Estimated by a model fitted to DFT

β-Ga2O3 [C2/m], W on Ga's site next to interstitial Cr by surrogate hybrid DFT (HSE06) => pairing energy for (W<sub>Ga</sub>–Cr<sub>i</sub>)[0] from W<sub>Ga</sub>[0] + Cr<sub>i</sub>[0] (positive = bound) 0.65 eV
monoclinic hafnium dioxide [P2<sub>1</sub>/c], vacancy–B complex (V<sub>Hf</sub>–B<sub>Hf</sub>) by surrogate hybrid DFT (HSE06) => pairing energy for (B<sub>Hf</sub>–V<sub>Hf</sub>)[-1] from B<sub>Hf</sub>[-1] + V<sub>Hf</sub>[0] (positive = bound) 1.05 eV